At the ML-r2SCAN meta-GGA level, a (105)-oriented surface of InFeP [Pnma, orthorhombic] shows an E$_{surf}$ of 0.66 J/m^2.
According to ML-RPBE, a (10-12)-oriented surface of KCaCd$_6$Au$_4$ [P6/mmm, hexagonal] has an E$_{surf}$ of 0.39 J/m^2.
At the ML-r2SCAN meta-GGA level, a (010)-oriented surface of Ga$_4$BeN$_2$ [Cmcm, orthorhombic] shows an E$_{surf}$ of 0.69 J/m^2.
According to ML-r2SCAN+rVV10, a (10-1)-oriented surface of Cd$_2$Sn$_2$As$_3$P [C2, monoclinic] has an E$_{surf}$ of 0.74 J/m^2.
According to ML-r2SCAN+rVV10, a (100)-oriented surface of Si$_2$(CN$_2$)N$_2$ [Pba2, orthorhombic] has an E$_{surf}$ of 1.47 J/m^2.
At the ML-r2SCAN meta-GGA level, a (105)-oriented surface of Y$_6$Pd$_2$In [Immm, orthorhombic] shows an E$_{surf}$ of 1.12 J/m^2.
According to ML-r2SCAN meta-GGA, a (11-20)-oriented surface of Pb$_2$RuI$_6$ [P-31m, trigonal] has an E$_{surf}$ of 0.12 J/m^2.
At the ML-r2SCAN meta-GGA level, a (11-20)-oriented surface of Mo$_{13}$C$_2$ [R-3m, rhombohedral] shows an E$_{surf}$ of 2.97 J/m^2.
According to ML-r2SCAN meta-GGA, a (010)-oriented surface of SnSi$_2$O$_5$ [P-1, triclinic] has an E$_{surf}$ of 0.59 J/m^2.
According to ML-r2SCAN meta-GGA, a (203)-oriented surface of Sr$_3$MnSnRh$_2$O$_8$ [Pnma, orthorhombic] has an E$_{surf}$ of 1.22 J/m^2.
According to ML-r2SCAN meta-GGA, a (120)-oriented surface of La$_5$In$_2$ [Ibam, orthorhombic] has an E$_{surf}$ of 0.82 J/m^2.
According to ML-r2SCAN meta-GGA, a (001)-oriented surface of La$_2$PtSe [Cmcm, orthorhombic] has an E$_{surf}$ of 0.82 J/m^2.